Surrogate-model predictions

1. alpha-aluminum oxide, complex of a Fe-for-Al substitution and an interstitial Li atom (Fe_Al–Li_i): ML-predicted HSE06 pair binding energy (positive means attraction) for Fe_Al^- + Li_i^+ -> (Fe_Al-Li_i)^0 0.84 eV
2. carbon [Fd-3m], complex of Be at a substitutional site and an interstitial O atom (Be_C–O_i): ML-HSE06 pair binding energy (positive means attraction) for EF = Ev + Eg/2 1.94 eV
3. wurtzite aluminum nitride [P63mc], complex of a Mg-for-Al substitution and a Sc-for-Al substitution (MgAl–ScAl): estimated HSE06 pair binding energy (positive means attraction) for p-type limit, EF = Ev 0.04 eV
4. HfO2 [Pca21], Ti on Hf's site next to interstitial Ni: ML-predicted HSE06 pair binding energy (positive means attraction) for Ti_Hf^- + Ni_i^0 -> (Ti_Hf-Ni_i)^- 0.55 eV